1. SrPd (space group Cmcm), Sr and Pd on each other's sites, charge: 0: ML-r2SCAN formation energy of a close antisite pair 3.96 eV
2. LiAgAu$_{2}$Ti$_{2}$O$_{6}$ (space group C2), Au and Li on each other's sites, charge: 0: ML-r2SCAN formation energy of a close antisite pair 1.08 eV
3. zinc diarsenide (space group I4$_{1}$22), As and Zn on each other's sites, charge: 0: ML-r2SCAN+rVV10 formation energy of a close antisite pair 2.21 eV
4. Eu$_{2}$Mg$_{17}$ (space group P6$_{3}$/mmc), Eu and Mg on each other's sites, charge: 0: ML-r2SCAN formation energy of a close antisite pair 0.91 eV
5. Hf$_{2}$Ge (space group I4/mcm), Hf and Ge on each other's sites, charge: 0: ML-r2SCAN formation energy of a close antisite pair 4.53 eV
6. Cu$_{3}$ZnNb$_{2}$O$_{9}$ (space group P$\bar{3}$m1), Nb and Zn on each other's sites, charge: 0: ML-r2SCAN formation energy of a close antisite pair 0.67 eV
7. Sc3PtGa2Al3 (space group P-62m), Al and Ga on each other's sites, charge: 0: ML-r2SCAN formation energy of a close antisite pair 0.58 eV
8. VNi$_{6}$Al (space group P6$_{3}$/mmc), V and Ni on each other's sites, charge: 0: ML-r2SCAN formation energy of a close antisite pair 0.95 eV
9. C$_{14}$H$_{10}$O$_{8}$ (space group C2/c), H and C on each other's sites, charge: 0: ML-r2SCAN formation energy of a close antisite pair 1.10 eV
10. CaNi$_{2}$Si (space group R$\bar{3}$m), Ni and Si on each other's sites, charge: 0: ML-r2SCAN formation energy of a close antisite pair 1.49 eV
11. Ca$_{6}$TaO$_{12}$ (space group R$\bar{3}$), Ta and Ca on each other's sites, charge: 0: ML-r2SCAN formation energy of a close antisite pair 1.66 eV
12. TiTa$_{3}$C$_{4}$ (space group Pm$\bar{3}$m), Ti and Ta on each other's sites, charge: 0: ML-r2SCAN formation energy of a close antisite pair -0.12 eV